- ML TiS3/As(0001) interface: ML-r2SCAN+rVV10 unrelaxed work of separation 0.32 J/m²
- MgCu9In2 in Cm: ML-DFT (r2SCAN) bulk modulus 122 GPa
- Ca4Cd2O7 (calcium cadmium oxide) in C2/c, No. 15, (1 1 0)-oriented surface, from the bulk band edges: ML-hybrid DFT (HSE06) ionization potential 4.96 eV
- PbTiO3–BiInO3 heterointerface grown on CaZrO3(001): an ML model of a dielectric-dependent hybrid with spin–orbit coupling (remark: this method failed a lab check) hole barrier from the first layer into the second 0.28 eV
- β-Ga1.75In0.25O3–β-AlGa0.5In0.5O3 heterointerface grown on β-Al0.25In0.25Ga1.5O3(010): an ML model of a dielectric-dependent hybrid with spin–orbit coupling (remark: this method failed a lab check) hole barrier from the first layer into the second 0.03 eV
- CaZnMnF6 (calcium zinc manganese fluoride) in P-31c, No. 163, (11-21)-oriented surface, from the bulk band edges: ML-r2SCAN+U ionization potential 6.64 eV
- tetragonal WO3(001)/L12 NbRh3(110) interface: ML-r2SCAN+rVV10 (remark: this method failed a lab check) work of separation 1.97 J/m²
- CaBi2/6H-SiC(000-1) contact: ML-r2SCAN with HSE06 band edges (remark: this method failed a lab check) electron barrier 2.06 eV
- film of orthorhombic Sn2S3(001) on tetragonal BaTiO3(110): ML-r2SCAN+rVV10 with HSE06 band edges valence offset (film less substrate) 2.03 eV
- Al4NSb3 in R-3m, No. 166: ML-DFT (r2SCAN) formation energy -0.21 eV/atom
- 41.7Al2O3·48.5SiO2·9.8P2O5 glass: ML-r2SCAN+rVV10 (remark: a learned potential made the glass) Young's modulus 91 GPa
- crystalline Ta3ZrC4/amorphous HfO2, with 7 O/nm² at the interface: ML-DFT (r2SCAN) (remark: a learned potential made the glass; this method failed a lab check) effective work function 3.83 eV
- K3Co2PaO6 (potassium cobalt protactinium oxide) in C2/m, No. 12: ML-r2SCAN+U electron effective mass 13.9 m_e
- ScIn(LaO3)2 in R-3: ML-DFT (r2SCAN) electronic permittivity by r2SCAN 4.54
- InSbO3 in R-3, (0001) surface, from the bulk band edges: ML-DFT (r2SCAN) ionization potential 5.46 eV
- W2C(101) covered by Rh(001): ML-r2SCAN+rVV10 (remark: this method failed a lab check) work of separation 4.94 J/m²
- SnMgTeO6 in P312, No. 149: ML-DFT (r2SCAN) hole mass 4.6 m_e
- ZnBe3Te4 (zinc beryllium telluride) in I-42m, No. 121: ML-r2SCAN+rVV10 shear modulus 37.7 GPa
- ordered In1.75Al0.25Ti2O7 in P1, No. 1: ML-DFT (r2SCAN) bulk modulus 134 GPa
- intermetallic CaSc8Ir4 in C2/m, No. 12: ML-DFT (r2SCAN) bulk modulus 76 GPa
- PoO_x-inserted amorphous SiO2/HfO2 at a cation dose of 10.9×10¹⁴ cm⁻²: ML-DFT (r2SCAN) (remark: a learned potential made the glass; this method failed a lab check; the HfO2 is largely crystalline) threshold shift -0.844 V
- Zr5C3Bi2(10-17) surface in R-3m, No. 166: ML-RPBE adsorption energy of O by RPBE -1.99 eV
- intermetallic Rh4AgZnGa2 in Pbam, No. 55: ML-DFT (r2SCAN) formation energy -0.42 eV/atom
- intermetallic VIn(1 0 1) surface in P4/mmm, No. 123: ML-RPBE adsorption energy of O by RPBE -1.37 eV
- Sc4Al2Tl3C3 in P4: ML-DFT (r2SCAN) resistivity at 300 K 24.6 μΩ cm
- C10H8ClBiO in P-1: ML-r2SCAN+rVV10 estimated band gap 3.06 eV
- Rh3Se8/Si(111) contact: ML-DFT (r2SCAN) interface energy 0.22 J/m²
- intermetallic Ru2FeRh5 in Pbam, No. 55: ML-DFT (r2SCAN) formation energy -0.01 eV/atom
- Au in Pd at 900 K: ML-DFT (r2SCAN) free energy of segregation to grain boundaries -0.14 eV
- ML BiOCl/Ru(10-11) interface: ML-r2SCAN+rVV10 with HSE06 band edges (remark: this method failed a lab check) electron barrier -0.31 eV
- La3Mo14O30 (lanthanum molybdenum oxide) in P1, No. 1, (-1 1 1)-oriented surface, from the bulk band edges: ML-r2SCAN+U ionization potential 4.92 eV
- Zn in Ag at 450 K: ML-DFT (r2SCAN) free energy of segregation to grain boundaries -0.13 eV